# Learned estimates of DFT results (not simulated directly)

1. (0001)-oriented Co2O2SnN2 surface in P63/mmc, from the bulk band edges: ML-DFT-HSE06 ionisation energy 7.61 eV
2. crystalline TaV on an a-HfO2 substrate, with 7 O/nm² at the interface: ML-DFT-r2SCAN (remark: a learned potential made the glass; this method failed a lab check) Φm,eff 4.15 eV
3. Ni11Ge3Bi8Pd4Rh9 in Amm2: ML-DFT-r2SCAN predicted band gap Eg 0.00 eV
4. V2Ru3Y in P4/mmm: ML-DFT-r2SCAN formation enthalpy -0.36 eV per atom